Estimates for ideal, clean interfaces

a GaAs(110)/AgAlS<sub>2</sub>(103) junction was studied in estimated r2SCAN+rVV10, where its ideal work of separation equals 0.72 J/m².

Within estimated r2SCAN+rVV10, a TaB(010)/MgF<sub>2</sub>(110) junction (remark: this method failed a lab check: work of separation) is found to have an ideal work of separation of 1.36 J/m².

Within estimated r2SCAN+rVV10, the La(001)/orthorhombic perovskite-structured CaZrO<sub>3</sub>(001) interface (remark: this method failed a lab check: a work of adhesion's change between two substrates) is found to have an ideal work of separation of 1.37 J/m².

Within estimated r2SCAN+rVV10, a Ta<sub>2</sub>Si(101)/PtS(101) junction (remark: this method failed a lab check: work of separation) is found to have an ideal work of separation of 2.84 J/m².

a NiCl<sub>2</sub>(0001)/InP(110) junction was studied in estimated r2SCAN+rVV10, where its ideal work of separation equals 0.22 J/m².

a NbSi<sub>2</sub>(0001)/hexagonal CdSe(10-10) junction was studied in estimated r2SCAN+rVV10 (remark: this method failed a lab check: work of separation), where its ideal work of separation equals 1.24 J/m².

an Ac(100)/CaZrO<sub>3</sub>(001) junction was studied in estimated r2SCAN+rVV10 (remark: this method failed a lab check: work of separation), where its ideal work of separation equals 1.25 J/m².

Within estimated r2SCAN+rVV10, Fdd2 PdF4(010) on P2/c ScTaO4(010) is found to have an ideal work of separation of 1.59 J/m².

Within estimated r2SCAN+rVV10, P63/mcm Ta5N6(10-10) on I41/a CaWO4(001) (remark: this method failed a lab check: work of separation) is found to have an ideal work of separation of 2.06 J/m².

an In(101)/NbIr<sub>3</sub>(100) junction was studied in estimated r2SCAN+rVV10, where its ideal work of separation equals 3.75 J/m².

a Gd<sub>2</sub>Sn<sub>2</sub>O<sub>7</sub>(110)/BiAlO<sub>3</sub>(11-20) junction was studied in estimated r2SCAN+rVV10, where its ideal work of separation equals 1.38 J/m².

a hexagonal La(0001)/AlN(0001)B junction was studied in estimated r2SCAN+rVV10 (remark: this method failed a lab check: work of separation), where its ideal work of separation equals 2.53 J/m².

Within estimated r2SCAN+rVV10, a TaRu(101)/Sr<sub>2</sub>GeSe<sub>4</sub>(010) junction (remark: this method failed a lab check: work of separation) is found to have an ideal work of separation of 1.62 J/m².

an AgAlSe<sub>2</sub>(103)/Ba<sub>2</sub>CaWO<sub>6</sub>(101) junction was studied in estimated r2SCAN+rVV10, where its ideal work of separation equals 0.87 J/m².

an AgAlSe<sub>2</sub>(110)/TaBO<sub>4</sub>(110) junction was studied in estimated r2SCAN+rVV10, where its ideal work of separation equals 0.85 J/m².

a FeRh(110)/Po(100) junction was studied in estimated r2SCAN+rVV10, where its ideal work of separation equals 1.76 J/m².

a Zr<sub>5</sub>Te<sub>4</sub>(100)/ZrTe<sub>3</sub>(10-1) junction was studied in estimated r2SCAN+rVV10, where its ideal work of separation equals 0.83 J/m².

Cmcm ScGe2(021) on F-43m ZnS(110) was studied in estimated r2SCAN+rVV10 (remark: this method failed a lab check: work of separation), where its ideal work of separation equals 0.89 J/m².

a TiSi(001)/Ni<sub>2</sub>Si(001) junction was studied in estimated r2SCAN+rVV10, where its ideal work of separation equals 3.53 J/m².

Within estimated r2SCAN+rVV10, the Ir(001)/orthorhombic perovskite-structured LaGaO<sub>3</sub>(120) interface (remark: this method failed a lab check: a work of adhesion's change between two substrates) is found to have an ideal work of separation of 1.76 J/m².

Within estimated r2SCAN+rVV10, a Sr<sub>2</sub>NBr(0001)/RbSmS<sub>2</sub>(11-20) junction is found to have an ideal work of separation of 0.52 J/m².

a ZrC(100)/Zr<sub>5</sub>Te<sub>4</sub>(110) junction was studied in estimated r2SCAN+rVV10, where its ideal work of separation equals 1.18 J/m².

a Pt<sub>2</sub>Te<sub>3</sub>(0001)/Bi<sub>2</sub>MgO<sub>6</sub>(101) junction was studied in estimated r2SCAN+rVV10 (remark: this method failed a lab check: work of separation), where its ideal work of separation equals 1.02 J/m².

Within estimated r2SCAN+rVV10, a FeAl<sub>3</sub>Si<sub>2</sub>(001)/TaC(100) junction is found to have an ideal work of separation of 2.49 J/m².